Neural-network predictions for possibly hypothetical materials:

LaNi₂Ga intermetallic (Pmma, orthorhombic); ML-DFT (r2SCAN); predicted bandgap: 0.0 eV
Ga₀.₈Ge₀.₂O₁.₆ in contact with GaN; ML-r2SCAN with hybrid band edges (remark: a learned potential made the glass; this method failed a lab check); conduction band offset of Ga₀.₈Ge₀.₂O₁.₆ with respect to GaN: 0.5 eV
SrNd2Os3Si9 (Cm); ML-DFT (r2SCAN); Drude plasma energy ħΩ_p: 2.4 eV
InSe(0001) (P6̄m2)/Pr₂O₃(011̄1) (P3̄m1) interface; ML-r2SCAN+rVV10 with HSE06 band edges (remark: 4f levels left out); valence band offset of InSe with respect to Pr₂O₃: 0.5 eV
NbN(100) contact to monolayer GaTe; ML-r2SCAN+rVV10; energy per unit area to separate the interface into unrelaxed slabs: 0.9 J m⁻²
EuErP2H8C14O10 (Pna21); ML-hybrid DFT (HSE06); ε∞: 3.1
melt-quenched amorphous antimony-selenium-sulfur (4 at.% Sb, 7 at.% Se and 89 at.% S); ML-r2SCAN with HSE06's shift (remark: a learned potential made the glass; this method failed a lab check); predicted Tauc gap: 2.2 eV
P dissolved in Co at 500 K; ML-DFT (r2SCAN); grain-boundary segregation free energy ΔG_seg: -0.9 eV
Sc₂GeSiO₂ (P4̄m2, tetragonal); ML-DFT (r2SCAN); predicted bandgap: 0.0 eV
Mo₂N(001) with a Sr(111) overlayer; ML-r2SCAN+rVV10 (remark: this method failed a lab check); ideal work of separation: 1.8 J m⁻²
Zr3NiP2 (Pnma); ML-DFT (r2SCAN); formation energy from the elements: -1.3 eV/atom
ZrSiSe contact to monolayer ZrS₂; ML-r2SCAN+rVV10; energy per unit area to separate the interface into unrelaxed slabs: 0.3 J m⁻²
Ca₂SiO₄(100) (Pnma) contacted by Ru₅Si₃(010) (Pbam); ML-r2SCAN+rVV10 with HSE06 band edges (remark: this method failed a lab check); n-type barrier height: 2.4 eV
S-terminated Ti₂SC(0001) with a Tl(0001) overlayer; ML-r2SCAN+rVV10 (remark: this method failed a lab check); ideal work of separation: 1.1 J m⁻²
La₅Cu₂In₄ intermetallic (Pbam, orthorhombic); ML-DFT (r2SCAN); bulk modulus K: 52 GPa
Ni3Se4 (C2/m), (20-1) surface; ML-RPBE; CO adsorption energy (RPBE): -0.4 eV